Estimates, from a fitted model

Columns: ML-estimated Debye temperature Θ_D [K]; ML-estimated Young's modulus [GPa]; ML-estimated bulk modulus B [GPa]; ML-estimated average atomic volume [Å³]
LaNiB | 291, 100, 99, 17.01
Sr4CaCo6Si7 | 351, 112, 60, 18.88
Mo3.99W0.01Fe2Te8 | 183, 58, 42.3, 23.1
CaSr2P3Ag3 | 273, 98, 61, 21.8
Y3Ho | 214, 62, 40.6, 32.4
Sr3Ge9B2Pt9 | 225, 102, 132, 17.74
Sr2BiReO6 (No. 225) | 338, 137, 140, 14.41
Sr2CuTe0.51W0.49O6 | 394, 150, 132, 12.49
Ca0.56Sr0.44Pd3P | 226, 116, 112, 17.13
In3Sb2.44P0.56 | 213, 59, 51, 32.3
YbOs1.84Ir0.16Si2 | 278, 191, 179, 16.23
Al2SbSe4 | 205, 37.3, 21.3, 26.6
LiCa3Co2O8 | 449, 116, 100, 11.37
YGeBi | 235, 93, 71, 25.1
TbPt2Sn | 234, 134, 135, 19.94
Li2ZrAl2Fe2Si4 | 552, 197, 114, 14.28
Pd0.43Pt0.57Te2 | 205, 78, 63, 24.3
Ce5AgPb3 (No. 193) | 146, 58, 47.1, 30.7
RhCu5.95Zn1.05 (No. 225) | 333, 146, 150, 12.31
Sn0.82Pb0.18 | 161, 44.7, 47.7, 28.6
SrAg2SnSe4 | 164, 36.9, 36.7, 26.5
CoB3 | 899, 387, 253, 7.31
Fe6Cr6C | 525, 264, 210, 11.10
NdNiP (No. 194) | 327, 140, 112, 18.08